1. RuGe (111) surface (P2$_1$3, No. 198): ML-RPBE adsorption energy of atomic hydrogen at the GGA-RPBE level -0.4 eV
2. Ca$_4$CeSn$_2$O$_8$ (P$\bar{6}$m2, No. 187): ML-r²SCAN+U formation enthalpy -2.8 eV atom⁻¹